A fitted model's guesses (not first-principles results).

| formula | functional | unrelaxed work of separation [J/m²] |
|---|---|---|
| TaSe2–1L PtSe2 interface | ML-r2SCAN+rVV10 | 0.30 |
| Al (111)–1L HfS2 interface | ML-r2SCAN+rVV10 | 0.51 |
| monolayer MoSSe (S side down) on Rh(100) | ML-r2SCAN+rVV10 | 1.87 |
| ZrN (100)–1L GaS interface | ML-r2SCAN+rVV10 | 1.45 |
| Rh (111)–1L MoTe2 interface | ML-r2SCAN+rVV10 | 1.68 |
| Ir (111)–1L ZrS3 interface | ML-r2SCAN+rVV10 | 2.01 |
| Mo (111)–1L Bi2Se3 interface | ML-r2SCAN+rVV10 | 4.45 |
| Bi (0001)–1L MoS2 interface | ML-r2SCAN+rVV10 | 0.30 |
| NbSe2–1L MoSe2 interface | ML-r2SCAN+rVV10 | 0.32 |
| Pt (100)–1L SnS2 interface | ML-r2SCAN+rVV10 | 2.75 |
| RuAl (110)–1L BiOI interface | ML-r2SCAN+rVV10 | 0.70 |
| ZrSiTe–1L BiOBr interface | ML-r2SCAN+rVV10 | 0.21 |
| monolayer GaTe on TaN(100) | ML-r2SCAN+rVV10 | 1.34 |
| Sb (01-12)–1L BiOBr interface | ML-r2SCAN+rVV10 | 0.27 |
| TaC (100)–1L MoS2 interface | ML-r2SCAN+rVV10 | 0.79 |
| NiSi2 (111)–1L PdS2 interface | ML-r2SCAN+rVV10 | 1.06 |
| monolayer GaSe on TiC(100) | ML-r2SCAN+rVV10 | 0.40 |
| monolayer MoSe2 on ZrC(100) | ML-r2SCAN+rVV10 | 0.56 |
| Sb (0001)–1L SnSe interface | ML-r2SCAN+rVV10 | 0.37 |
| monolayer PtTe2 on Pd(100) | ML-r2SCAN+rVV10 | 2.06 |
| AuAl2 (111)–1L GaSe interface | ML-r2SCAN+rVV10 | 0.35 |
| Cu (100)–1L PdSe2 interface | ML-r2SCAN+rVV10 | 2.01 |
| Pt (111)–1L MoTe2 interface | ML-r2SCAN+rVV10 | 1.41 |
| monolayer PtS2 on AuAl2(111) | ML-r2SCAN+rVV10 | 1.14 |
| ZrSiTe–1L Bi2Te3 interface | ML-r2SCAN+rVV10 | 0.27 |
| NiTe2–1L α-In2Se3 (octahedral In down) interface | ML-r2SCAN+rVV10 | 0.32 |
| Pd (110)–1L α-In2Se3 (tetrahedral In down) interface | ML-r2SCAN+rVV10 | 1.66 |
| monolayer α-In2Se3 (octahedral In down) on Mg(0001) | ML-r2SCAN+rVV10 | 3.43 |
| Rh (100)–1L WSSe (Se side down) interface | ML-r2SCAN+rVV10 | 1.38 |
| NbS2–1L Bi2Se3 interface | ML-r2SCAN+rVV10 | 0.27 |
| NiTe2–1L BiOI interface | ML-r2SCAN+rVV10 | 0.24 |